Surrogate-model predictions

crystal; method; remark; work of separation [J/m²]
Ti(0001) [P63/mmc] grown on PrPt2(110) [Fd-3m]; ML-r2SCAN+rVV10; -; 4.22
Ru(0001) [P63/mmc] grown on K2UO4(001) [I4/mmm]; ML-r2SCAN+rVV10; this method failed a lab check: work of separation; 0.51
Co2AlSi2(11-20) [P-3m1] grown on LaH2(110) [Fm-3m]; ML-r2SCAN+rVV10; -; 1.6
Mg2Sn(110) [Fm-3m] grown on BaAu2O4(112) [I41/a]; ML-r2SCAN+rVV10; -; 3.69